(111) cubic ScBa2PO6 surface in Fm-3m, cubic, from the bulk band edges by ML-HSE06 hybrid DFT -> ionization potential (IP) 4.32 eV
amorphous C59Ta41 oxide by ML-r2SCAN meta-GGA (remark: a learned potential made the glass) -> static dielectric constant 11.1
(010) orthorhombic Ti2PtO6 surface in Pbcn, orthorhombic by an ML model of the study of adsorption in HSE06 (starting from r²SCAN's structures) -> hybrid-DFT (HSE06) adsorption energy for *H -1.35 eV
orthorhombic PdRb2O2 in Immm, orthorhombic by ML-r2SCAN meta-GGA -> ε∞ 4.20
tetragonal Sn2Pt4Ca in P42/mnm, tetragonal by ML-r2SCAN meta-GGA -> plasma frequency 4.03 eV
glassy Ti18.7Zr11.2Nb3O67.2 by ML-r²SCAN+rVV10 (remark: a learned potential made the glass) -> Young's modulus E 125 GPa
rhombohedral InCdSbTe in R3m, rhombohedral, Ti_Cd defect by ML-r²SCAN+rVV10 with HSE06 band edges (remark: further charges may be stable) -> (0/-1) charge transition level above the VBM 1.12 eV
F-43m LiZnP(110) on F-43m SiC(110) by ML-r²SCAN+rVV10 (remark: this method failed a lab check) -> work of separation (WoS) 1.94 J/m²
tetragonal Ca4In6Ga8Ge2Ir4Pd in I4/mmm, tetragonal by ML-r2SCAN meta-GGA -> E_f -0.53 eV per atom
Zr2HfTaOs4 in P4/mmm by ML-r2SCAN meta-GGA -> elastic shear modulus 114 GPa
orthorhombic Cu2SiSeS2 in Imm2, orthorhombic, As_Si defect by ML-HSE06 hybrid DFT (remark: further charges may be stable) -> (0/-1) charge transition level above the VBM 0.82 eV
NbGe2 in contact with ZnTe(001) by ML-r2SCAN meta-GGA -> interfacial energy 1.20 J/m²
AgMg(110) on Sc-ended ScB2(0001) (aluminium diboride structure) by ML-r²SCAN+rVV10 (remark: this method failed a lab check) -> interfacial cleavage energy 2.40 J/m²
(110) cubic FeW2Si surface in Fm-3m, cubic by ML-r2SCAN meta-GGA -> r2SCAN Ead(NH3) -1.14 eV
trigonal Ta2ZnRa3O9 in P-3m1, trigonal by ML-r2SCAN meta-GGA -> valence-band hole effective mass 1.93 m0
orthorhombic TeHO3 in Pmn21, orthorhombic by ML-r2SCAN meta-GGA -> r2SCAN high-frequency relative permittivity 4.12
orthorhombic Rb2ZnCl4(001) deposited on tetragonal CuBSe2(103) by ML-r²SCAN+rVV10 with HSE06 band edges -> valence band lineup (film measured from the substrate) -2.93 eV
cubic Fe3O4(110) covered by body-centered tetragonal In(101) by ML-r²SCAN+rVV10 (remark: this method failed a lab check) -> work of separation (WoS) 1.21 J/m²
orthorhombic Bi5BaCa6 in Immm, orthorhombic by ML-r2SCAN meta-GGA -> plasma frequency 2.09 eV
orthorhombic BaPdS2(010) covered by trigonal TiSe2(0001), fit 2 by ML-r²SCAN+rVV10 (remark: this method failed a lab check) -> work of separation (WoS) 0.50 J/m²
monoclinic WPd4Ni3ReCo3 in Pm, monoclinic by ML-r2SCAN meta-GGA -> elastic shear modulus 86 GPa
crystalline Ta3MoC4/a-SiO2 interface by ML-r2SCAN meta-GGA (remark: a learned potential made the glass) -> work per unit area to separate the interface without relaxation 0.90 J/m²
monoclinic SnLuF7 in P21, monoclinic by ML-r2SCAN meta-GGA -> r2SCAN high-frequency relative permittivity 2.21
HfTiSb2 in P-6m2 by ML-r2SCAN meta-GGA -> estimated E_gap 0.00 eV
glassy Al–Hf–O–N (41.6 at.% Al, 5.1 at.% Hf, 14.4 at.% O and 38.9 at.% N) by ML-r²SCAN+rVV10 (remark: a learned potential made the glass) -> formation energy per atom -1.87 eV per atom
Li4RaB2N4 in C2/c, (131) surface by ML-r2SCAN meta-GGA -> ionization potential (IP) 3.24 eV
trigonal NbCaBa in P-3m1, trigonal by ML-r2SCAN meta-GGA -> plasma frequency 2.24 eV
monoclinic CrSbS4 in C2/m, monoclinic by ML-r²SCAN+rVV10 -> elastic shear modulus 25.9 GPa
monoclinic Y2Si2O7(010) covered by cubic CdSe(110) by ML-r²SCAN+rVV10 (remark: this method failed a lab check) -> work of separation (WoS) 0.76 J/m²
Na2Hf(OH)6 bilayer by ML-r²SCAN+rVV10 (remark: this method failed a lab check) -> reversible work of separation per unit interface area 0.456 J/m²
CoPt/a-ZrO2 interface by ML-r2SCAN meta-GGA (remark: a learned potential made the glass; this method failed a lab check) -> effective work function 4.82 eV
(10-11) rhombohedral SnZnNi4Ta2 surface in R-3m, rhombohedral by ML-r2SCAN meta-GGA -> specific surface energy 1.94 J/m²